Task: estimate the ML-r²SCAN+rVV10 result for C2H8B2F6NaPO (Cmcm).
Answer: mean electron effective mass 1.09 electron masses

Q: What does ML-r²SCAN+rVV10 give for monoclinic GeP$_2$Sr$_2$ (P2$_1$/c, monoclinic)?
A: The bulk modulus is 49.8 GPa.